These calculated values have been blurred a little, so none is exact.

With exchange and correlation described by approximate r2SCAN+rVV10 with HSE06 band edges, the valence band offset E_v(bottom layer) − E_v(top layer) for 1L-PtSe2/1L-WTe2 (remark: this method failed a lab check: barrier for holes) is 0.87 eV.
The valence band offset E_v(bottom layer) − E_v(top layer) for CF on MoTe2 (remark: this method failed a lab check: barrier for holes), according to approximate r2SCAN+rVV10 with HSE06 band edges, is about 3.6 eV.
Estimated valence band offset E_v(bottom layer) − E_v(top layer) for 1L-PtSe2/1L-WS2 (remark: this method failed a lab check: barrier for holes) (approximate r2SCAN+rVV10 with HSE06 band edges): about 0.00 eV.
In this work, the valence band offset E_v(bottom layer) − E_v(top layer) for 1L-SrFI/1L-MoSi2N4 (remark: this method failed a lab check: barrier for holes) at the approximate r2SCAN+rVV10 with HSE06 band edges level is 1.4 eV.
The short answer is that the approximate r2SCAN+rVV10 with HSE06 band edges valence band offset E_v(bottom layer) − E_v(top layer) for 1L-MoSe2/1L-PbFI (remark: this method failed a lab check: barrier for holes) is about -1.61 eV.
For Sb2Te2Se on HfS2 (remark: this method failed a lab check: barrier for holes), the valence band offset E_v(bottom layer) − E_v(top layer) at the approximate r2SCAN+rVV10 with HSE06 band edges level of theory is about -1.76 eV.
The predicted valence band offset E_v(bottom layer) − E_v(top layer) for 1L-antimonene/1L-PtTe2 (remark: this method failed a lab check: barrier for holes), using approximate r2SCAN+rVV10 with HSE06 band edges, is 0.49 eV.
For 1L-SiH/1L-WSTe (remark: this method failed a lab check: barrier for holes), the valence band offset E_v(bottom layer) − E_v(top layer) expected from approximate r2SCAN+rVV10 with HSE06 band edges is 0.5 eV.
According to approximate r2SCAN+rVV10 with HSE06 band edges, the valence band offset E_v(bottom layer) − E_v(top layer) for In2Se3-oct on SiH (remark: unreliable, as it has next to no gap; this method failed a lab check: barrier for holes) equals 0.9 eV.
The value we adopt for the approximate r2SCAN+rVV10 with HSE06 band edges valence band offset E_v(bottom layer) − E_v(top layer) of 1L-SbI3/1L-SnS (remark: this method failed a lab check: barrier for holes) is about 1.04 eV.
For 1L-ZrNBr/1L-BiClTe (remark: this method failed a lab check: barrier for holes), the approximate r2SCAN+rVV10 with HSE06 band edges valence band offset E_v(bottom layer) − E_v(top layer) is about 1.13 eV.
For a system consisting of 1L-In2Se3-tet/1L-MgPSe3 (remark: this method failed a lab check: barrier for holes), the approximate r2SCAN+rVV10 with HSE06 band edges valence band offset E_v(bottom layer) − E_v(top layer) is about -0.59 eV.
When 1L-MoxW1−xTe2 (x = 0.5)/1L-PtTeS (remark: unreliable, as it has next to no gap; this method failed a lab check: barrier for holes) is treated with approximate r2SCAN+rVV10 with HSE06 band edges, the valence band offset E_v(bottom layer) − E_v(top layer) is about -1.0 eV.
Entry for BiTeCl on In2Se3-oct (remark: this method failed a lab check: barrier for holes): approximate r2SCAN+rVV10 with HSE06 band edges valence band offset E_v(bottom layer) − E_v(top layer) = about 0.75 eV.
Entry for GeS on WSi2N4 (remark: this method failed a lab check: barrier for holes): approximate r2SCAN+rVV10 with HSE06 band edges valence band offset E_v(bottom layer) − E_v(top layer) = -0.02 eV.
